ML estimates for known or invented materials (not simulated directly)

ML-r2SCAN run on Na14Mn2O9 (P-3), (10-10) surface, from the bulk band edges finished: ionization energy = 2.43 eV
ML-r2SCAN run on amorphous B58La33Si9 oxide (remark: a learned potential made the glass) finished: static relative permittivity εr = 10.9
ML-r²SCAN+rVV10 with HSE06 band edges run on Re(0001) on a Sr-terminated SrHfO3(010) (orthorhombic perovskite type) substrate finished: n-SBH = 2.22 eV
ML-r2SCAN run on monoclinic Ba2Mo2N5 (C2/m, No. 12), neutral vacancy on the nitrogen sublattice, N-rich finished: defect formation energy = 1.50 eV
ML-HSE06 run on rhombohedral Ba3SrZn2W2O12 (R3m, No. 160), erbium substituting for barium (remark: further charges may be stable; 4f levels left out) finished: (+1/0) defect level above the top of the valence band = 3.84 eV
ML-r²SCAN+rVV10 run on orthorhombic YTe2 (Pnnm, No. 58) finished: effective mass of a hole (m*h) = 0.50 m₀
ML-r2SCAN run on a-SiO2/a-HfO2 interface with Zr–Ba oxide interlayer (cation ratio 75:25) (remark: a learned potential made the glass; this method failed a lab check; the HfO2 is largely crystalline) finished: threshold voltage shift = -0.530 V
ML-r²SCAN+rVV10 with HSE06 band edges run on orthorhombic SnS(100)/cubic Lu2Ti2O7(100) heterojunction finished: valence band lineup (SnS measured from Lu2Ti2O7) = 2.87 eV
ML-r²SCAN+rVV10 with HSE06 band edges run on hexagonal Sc2O2S(0001)/cubic BaSnO3(110) heterojunction finished: valence band lineup (Sc2O2S measured from BaSnO3) = 1.90 eV
ML-r2SCAN run on tetragonal Gd3HoPd4 (P4/mmm, No. 123), neutral vacancy on the gadolinium sublattice, Gd-rich finished: defect formation energy = 2.35 eV
ML-r²SCAN+rVV10 run on cubic TiW(110) [bcc (110)] on a hexagonal Ti2AlN(0001) substrate (remark: this method failed a lab check) finished: W_sep = 5.24 J/m²
ML-HSE06 run on orthorhombic K6In2H6IrO (Pmm2, No. 25) finished: estimated bandgap = 0.06 eV